Machine-learning estimates, not calculations

| Formula | Method | Remark | Interfacial work of separation [J/m2] |
|---|---|---|---|
| film of orthorhombic Ru$_{5}$Si$_{3}$(100) on trigonal GaPO$_{4}$(0001) | surrogate r2SCAN+rVV10 | this method failed a lab check: work of separation | 2.2 |
| film of trigonal SnS$_{2}$(0001) on hexagonal WS$_{2}$(0001) | surrogate r2SCAN+rVV10 | - | 0.3 |
| P63/mmc La(0001) on I4/mmm Na3PaF8(110) | surrogate r2SCAN+rVV10 | this method failed a lab check: work of separation | 1 |
| Fm-3m Al(110) on I4/m Nb5Se4(110) | surrogate r2SCAN+rVV10 | - | 1.2 |
| film of orthorhombic LaRh(001) on bcc Nb(110) | surrogate r2SCAN+rVV10 | - | 2.9 |
| film of cubic Mo$_{3}$Si(100) on cubic Laves phase HfMo$_{2}$(100) | surrogate r2SCAN+rVV10 | - | 5.4 |
| film of rhombohedral ZnPdF$_{6}$(01-12) on tetragonal Ba$_{2}$ZnN$_{2}$(110) | surrogate r2SCAN+rVV10 | - | 2.4 |
| film of α-W(100) on cubic NiMnSb(111) | surrogate r2SCAN+rVV10 | - | 4.3 |
| film of cubic ScAl$_{3}$(100) on tetragonal Sn(110) | surrogate r2SCAN+rVV10 | - | 1.7 |
| film of cubic Laves phase HfMo$_{2}$(110) on cubic K$_{2}$Se(110) | surrogate r2SCAN+rVV10 | this method failed a lab check: work of separation | 1.4 |
| film of cubic SrPd$_{2}$(100) on hexagonal Tm(10-10) | surrogate r2SCAN+rVV10 | - | 3 |
| AgMg(110)/LiNbO$_{3}$(11−20) stack | surrogate r2SCAN+rVV10 | this method failed a lab check: a work of adhesion's change between two substrates | 1.2 |
| film of tetragonal Ba$_{3}$In$_{2}$O$_{6}$(001) on cubic CoCr$_{2}$O$_{4}$(100) | surrogate r2SCAN+rVV10 | - | 1.6 |
| Cmcm YGe3(010) on Fd-3m LaPt2(111) | surrogate r2SCAN+rVV10 | - | 2.8 |
| Pt(111)/HfN(110) stack | surrogate r2SCAN+rVV10 | this method has passed no lab check, and failed one on pairs that react | 4.4 |
| film of tetragonal HfH$_{2}$(101) on monoclinic CoGe(001) | surrogate r2SCAN+rVV10 | - | 3.1 |
| Pt(111)/MoC(10−11) stack | surrogate r2SCAN+rVV10 | this method has passed no lab check, and failed one on pairs that react | 4.3 |
| film of cubic MgPd(110) on hexagonal Hf(10-11) | surrogate r2SCAN+rVV10 | - | 3.1 |
| Pm-3n Nb3Te(111) on Fm-3m Ni(100) | surrogate r2SCAN+rVV10 | - | 3.8 |
| Pnma ZrPtGe(001) on F-43m Li2AgSb(100) | surrogate r2SCAN+rVV10 | this method failed a lab check: work of separation | 2 |
| film of rhombohedral Y$_{2}$C(0001) on ε-GaSe(0001) | surrogate r2SCAN+rVV10 | this method failed a lab check: work of separation | 2 |
| film of hexagonal CuS(0001) on WC-type MoP(10-11) | surrogate r2SCAN+rVV10 | - | 2.2 |
| film of hexagonal Tm(0001) on cubic AlSb(110) | surrogate r2SCAN+rVV10 | this method failed a lab check: work of separation | 2.2 |
| film of tetragonal Y$_{2}$BiO$_{2}$(103) on tetragonal Ti$_{5}$Se$_{4}$(100) | surrogate r2SCAN+rVV10 | - | 0.6 |